(201) monoclinic Hg2Be2GeSe6 surface in Cc
functional: ML-r2SCAN+rVV10
specific surface energy: 0.5 J/m^2

amorphous (MgO)0.543(Al2O3)0.235(TiO2)0.111(SiO2)0.111
functional: ML-DFT-r2SCAN
remark: a learned potential made the glass
ΔE_form: -3.0 eV/atom

amorphous SiO2/HfO2 with an oxide layer of 75% Ga and 25% Ca
functional: ML-DFT-r2SCAN
remark: a learned potential made the glass; this method failed a lab check; the HfO2 is largely crystalline
V_t shift: -0.21 V

crystalline Hf3VN4 on amorphous ZrO2 with 7 O/nm² between them
functional: ML-DFT-r2SCAN
remark: a learned potential made the glass; this method failed a lab check
effective metal work function: 4.2 eV

monoclinic CaSiMgSnO6 in P2_1
functional: ML-r2SCAN+U
modulus of rigidity (G): 101 GPa

hexagonal La8Tl7Bi9 in P6_3/mmc
functional: ML-r2SCAN+rVV10
formation energy: -0.8 eV/atom

amorphous Ge21Se48S31
functional: ML-r2SCAN+rVV10
remark: a learned potential made the glass
per-atom formation energy: -0.1 eV/atom

hexagonal Ru3Mn in P-62m
functional: ML-DFT-r2SCAN
bare plasma frequency ω_pl: 4.3 eV

SrSn3Nb4O17 in Cmcm
functional: ML-r2SCANh
formation energy: -2.6 eV/atom

monolayer h-BN on Ir(100)
functional: ML-r2SCAN+rVV10 with HSE06 band edges
remark: this method failed a lab check
φ_Bn: 3.8 eV

a-Hf0.8Mg0.2O1.8–monolayer MoTe2 interface
functional: ML-r2SCAN with hybrid band edges
remark: a learned potential made the glass; this method failed a lab check
conduction band offset (Hf0.8Mg0.2O1.8 minus MoTe2): 2.1 eV

(10-11) rhombohedral V6Mg3O surface in R-3m
functional: ML-DFT-r2SCAN
specific surface energy: 1.6 J/m^2

rhombohedral Gd2GaSiNi4 in R-3m
functional: ML-DFT-r2SCAN
modulus of rigidity (G): 45 GPa

monoclinic Cu2CdSnTe3S in Cm, substitutional Cr on the Cd site (CrCd), under the most favorable growth conditions for the defect
functional: ML-r2SCAN+rVV10 with HSE06 band edges
remark: further charges may be stable
formation energy with the Fermi level at midgap: 1.2 eV

(20-1) monoclinic CaTaPd6 surface in C2/m
functional: ML-DFT-r2SCAN
work function Φ: 3.7 eV

NiAlSiO5 in Fdd2
functional: ML-r2SCANh
formation energy: -2.4 eV/atom

(210) cubic Li6MgCl8 surface in Fm-3m
functional: ML-DFT-r2SCAN
valence band maximum below the vacuum level: 7.4 eV

amorphous Bi12Ge28As3Se57 (at.%)
functional: ML-r2SCAN+rVV10
remark: a learned potential made the glass
ρ: 4.8 g/cm^3

GaP(110)/NiMnSb(111)
functional: ML-r2SCAN+rVV10
remark: this method failed a lab check
work of separation per unit area: 1.9 J/m^2

tetragonal Th2N2Te in P4_2/nmc, N interstitial (N_i)
functional: ML-DFT-HSE06
remark: further charges may be stable
(0/1-) level relative to the valence band maximum: 0.8 eV

(110) cubic CoGe4Sb2Ir2 surface in Fm-3m
functional: ML-DFT-r2SCAN
specific surface energy: 1.0 J/m^2

monoclinic Cu2Al2Te3S in C2, Al vacancy defect (VAl), under the most favorable growth conditions for the defect
functional: ML-r2SCAN+rVV10 with HSE06 band edges
remark: further charges may be stable
formation energy with the Fermi level at midgap: 1.3 eV

F-43m ScNiSb(110) on R-3m CuInO2(01-12)
functional: ML-r2SCAN+rVV10 with HSE06 band edges
hole barrier from ScNiSb into CuInO2: 1.5 eV

BaAg5(10-10)/TiGe2(010)
functional: ML-r2SCAN+rVV10
remark: this method failed a lab check
work of separation per unit area: 1.7 J/m^2

NiAl(110) deposited on rutile-type GeO2(100)
functional: ML-r2SCAN+rVV10 with HSE06 band edges
φ_Bn: 0.0 eV

Na5NpO6 in C2/m, O migration by the interstitial mechanism, charge: 1, path: the easiest
functional: ML-HSE06 on a learned potential's paths
barrier height for migration: 1.0 eV

amorphous Ge20Sb7As62Se11
functional: an ML model of a learned potential
ρ: 4.8 g/cm^3

amorphous Se75In25
functional: ML-r2SCAN with HSE06's shift
remark: a learned potential made the glass; this method failed a lab check
estimated Tauc gap energy E_T: 1.3 eV

(10-12) hexagonal LiMg2Zn3 surface in P6_3/mmc
functional: ML-RPBE
RPBE adsorption energy of H: 0.0 eV

(132) tetragonal MgCd4S5 surface in I-4
functional: ML-DFT-r2SCAN
specific surface energy: 0.5 J/m^2

amorphous W57Zn20Ta15Ba8 oxide
functional: ML-r2SCAN with HSE06's shift
remark: a learned potential made the glass; this method failed a lab check
estimated Tauc gap energy E_T: 4.3 eV

amorphous Ag61Ga7Sb7Te25 (at.%)
functional: ML-r2SCAN with HSE06's shift
remark: a learned potential made the glass; this method failed a lab check
estimated Tauc gap energy E_T: 1.1 eV